Neural-network predictions for materials that may not exist.

We ran ML-r2SCAN+rVV10 on amorphous As51Te33Se16 (remark: a learned potential made the glass) and found that its ρ is 5.07 g/cc.
We ran ML-RPBE on the (110) surface of KHg12 (space group Im-3) and found that its work function φ is 3.56 eV.
When V on Cs's site in Cs3IO5 (space group Cmcm) is calculated with ML-r2SCAN+rVV10 with HSE06 band edges (remark: further charges may be stable), the (0/−) level relative to the valence band maximum is 3.27 eV.
We ran ML-r2SCAN+rVV10 on amorphous Zn67As21Al12 oxide (remark: a learned potential made the glass) and found that its formation energy E_f is -1.83 eV per atom.
We ran ML-DFT-r2SCAN on MgO-Ta2O5-SiO2-TiO2 glass (14.8 mol% SiO2, 13.6 mol% Ta2O5 and 8 mol% TiO2, balance MgO) (remark: a learned potential made the glass) and found that its predicted E_g including tail states is 3.62 eV.
We ran ML-r2SCAN+rVV10 on Sr5As3F (space group I4/mcm) and found that its shear modulus is 27.6 GPa.
We ran ML-DFT-r2SCAN on VCu3MnRu3O12 (space group R-3) and found that its predicted E_gap is 0.00 eV.
When NdCrO3 (space group Pnma) is calculated with ML-r2SCAN+U+rVV10, the shear modulus is 104 GPa.